PdClF (space group P4/nmm); ML-r2SCAN+rVV10; m<sub>h</sub>: 1.35 m_e
YInO3 (space group P63cm); ML-r2SCAN meta-GGA; m<sub>h</sub>: 3.3 m_e
KSbTe<sub>2</sub> (space group C2/c); ML-r2SCAN meta-GGA; m<sub>h</sub>: 0.74 m_e
K<sub>3</sub>Na<sub>2</sub>Tl<sub>3</sub>Te<sub>3</sub>F<sub>24</sub> (space group Pm); ML-r2SCAN meta-GGA; m<sub>h</sub>: 7.1 m_e
Cs<sub>5</sub>BiO<sub>4</sub>F<sub>2</sub> (space group Amm2); ML-r2SCAN+rVV10; m<sub>h</sub>: 6.1 m_e
Ce<sub>5</sub>C<sub>2</sub>Cl<sub>9</sub> (space group P-1); ML-r2SCAN+U; m<sub>h</sub>: 22.8 m_e
CsLuF<sub>4</sub> (space group Cmcm); ML-r2SCAN meta-GGA; m<sub>h</sub>: 8.9 m_e
C<sub>7</sub>H<sub>5</sub>BrN<sub>2</sub> (space group P2<sub>1</sub>/c); ML-r2SCAN+rVV10; m<sub>h</sub>: 5.4 m_e
CsKNi<sub>2</sub>F<sub>6</sub> (space group P4/mmm); ML-r2SCAN meta-GGA; m<sub>h</sub>: 9.3 m_e
CaDy<sub>2</sub>Te<sub>4</sub> (space group C2/m); ML-r2SCAN meta-GGA; m<sub>h</sub>: 0.52 m_e
Dy3AlO6 (space group R-3); ML-r2SCAN+rVV10, averaged at 300 K; mean hole effective mass m<sub>h</sub>*: 2.96 m_e
Li<sub>3</sub>MgI<sub>4</sub> (space group I-42m); ML-r2SCAN+rVV10; m<sub>h</sub>: 3.7 m_e
As<sub>5</sub>O<sub>12</sub> (space group P2<sub>1</sub>/c); ML-r2SCAN+U; m<sub>h</sub>: 4.9 m_e
In<sub>4</sub>HfSe<sub>8</sub> (space group R3m); ML-r2SCAN+rVV10; m<sub>h</sub>: 1.20 m_e
BaNi<sub>3</sub>O<sub>4</sub> (space group Ama2); ML-r2SCAN+U; m<sub>h</sub>: 1.86 m_e
Na4V9NiPO25 (space group C2, no. 5); ML-r2SCAN+U; m<sub>h</sub>: 13.0 m_e